Machine-learning estimates for materials that may not exist (not first-principles results).

Task: estimate the ML-r2SCAN result for amorphous SiO2/HfO2 with an oxide layer of 50% Na and 50% Sr (remark: a learned potential made the glass; this method failed a lab check; the HfO2 is largely crystalline).
Answer: V_th shift -1.42 V

Q: What does ML-r2SCAN with HSE06 band edges give for a substitutional Sn impurity at the Sb site (SnSb) in weberite-type calcium pyroantimonate (remark: further charges may be stable)?
A: The (0/1-) level relative to the valence band maximum is 1.0 eV.

Task: estimate the ML-r2SCAN result for a-Zn35Mo51O14 (2.589 g/cm3) (remark: a learned potential made the glass).
Answer: static dielectric constant 18

Q: What does ML-r2SCAN give for tetragonal CsCuHgSe2 in No. 119?
A: The predicted band gap is 0.4 eV.

Q: What does ML-r2SCAN give for cubic Mn2MgTeO6 (100) in No. 225?
A: The surface formation energy is 0.9 J m⁻².

Task: estimate the ML-r2SCAN, from the Fermi surface result for tetragonal LaNi2Sb2 in No. 139.
Answer: average plasma frequency ω_p 4.1 eV

Task: estimate the ML-r2SCAN result for the interface between Ni2Ge and Si(111), with segregated Pt.
Answer: interfacial energy -0.3 J m⁻²

Task: estimate the ML-HSE06 + SOC result for In0.375Ga0.625As/In0.9375Al0.0625As on GaAs(110) (remark: this method failed a lab check).
Answer: E_v(In0.375Ga0.625As) - E_v(In0.9375Al0.0625As) -0.2 eV

Q: What does ML-r2SCAN give for tetragonal KTaN2 (103) in No. 122?
A: The IP is 3.1 eV.

Q: What does ML-r2SCAN+U give for monoclinic PrTiSi2S7 in No. 5?
A: The E_f is -1.3 eV atom⁻¹.

Q: What does ML-r2SCAN give for the (311) surface of Ra2YbNbO6 in Fm-3m?
A: The surface formation energy is 1.2 J m⁻².

Q: What does ML-r2SCAN give for Li14Tm7V2Pd14Ru in P-3?
A: The B_0 is 70 GPa.

Task: estimate the ML-r2SCAN+rVV10 with HSE06 band edges result for a film of orthorhombic P(010) on cubic BeTe(100).
Answer: E_v(P) - E_v(BeTe) 0.1 eV

Task: estimate the ML-r2SCAN result for a neutral Rh vacancy defect (Va(Rh)) in cubic V6RhCu in No. 200 (Rh-rich growth conditions).
Answer: ΔE_f 4.8 eV

Task: estimate the ML-HSE06 result for a-Ge6Sb8Te21Se65 (remark: a learned potential made the glass).
Answer: predicted gap without tail states 1.7 eV

Task: estimate the ML-HSE06 result for orthorhombic magnesium gallate (110) in No. 74 (from the bulk band edges).
Answer: IP 7.4 eV

Task: estimate the ML-r2SCAN+rVV10 result for orthorhombic IrTeSe4 in No. 63.
Answer: E_f -0.1 eV atom⁻¹

Q: What does ML-r2SCAN+U give for trigonal NaFrPbF6 in No. 163 (remark: without LO-TO splitting)?
A: The highest optical phonon frequency at Γ is 503 cm-1.

Task: estimate the ML-r2SCAN result for cubic ordered Na0.125Li0.875I in No. 225.
Answer: E_f -1.4 eV atom⁻¹

Task: estimate the ML-r2SCAN+rVV10 result for monoclinic Na2HoErO4 (010) in No. 8.
Answer: surface formation energy 1.5 J m⁻²

Task: estimate the ML-r2SCAN+rVV10 result for monolayer HfSe2 on VS2.
Answer: work per unit area to rigidly separate the interface 0.3 J m⁻²

Task: estimate the ML-r2SCAN+rVV10 with HSE06 band edges result for Pmmn CuTe(001) on R3m InGaZnO4(11-20) (remark: this method failed a lab check).
Answer: φ_Bn 1.2 eV

Q: What does ML-r2SCAN give for NaFrPdF6 in P-6m2?
A: The E_f is -2.2 eV atom⁻¹.

Q: What does ML-r2SCAN give for orthorhombic Cs2Mn2Se3 (010) in No. 59?
A: The surface formation energy is 0.2 J m⁻².

Q: What does ML-HSE06 + SOC give for Hg0.5Cd0.5Se/In0.1875Ga0.8125As0.6875Sb0.3125 on InAs(110) (remark: this method failed a lab check)?
A: The E_c(In0.1875Ga0.8125As0.6875Sb0.3125) - E_c(Hg0.5Cd0.5Se) is 0.3 eV.

Q: What does ML-r2SCAN give for cubic Y3Hg (210) in No. 223?
A: The surface formation energy is 1.1 J m⁻².

Q: What does ML-r2SCAN+rVV10 give for trigonal K2CaPbCl6 in No. 145?
A: The average electron effective mass is 1.4 m₀.

Q: What does ML-r2SCAN+rVV10 give for cubic RuAl(110)/cubic NbN(100) (remark: this method failed a lab check)?
A: The work of separation is 3.2 J m⁻².

Q: What does ML-r2SCAN with HSE06's shift give for amorphous 48.5TiO2-18.3Bi2O3-33.1WO3 (mol%) (remark: a learned potential made the glass; this method failed a lab check)?
A: The predicted Tauc gap energy E_T is 3.8 eV.

Q: What does ML-r2SCAN give for tetragonal K6Mo8Ir3N9 in No. 99?
A: The shear modulus is 39 GPa.

Q: What does ML-r2SCAN+rVV10 give for rhombohedral ordered Ga0.5In0.5BO3 in No. 148?
A: The shear modulus is 95 GPa.

Q: What does ML-r2SCAN give for cubic Sr6ZrO8 in No. 225?
A: The static relative permittivity is 14.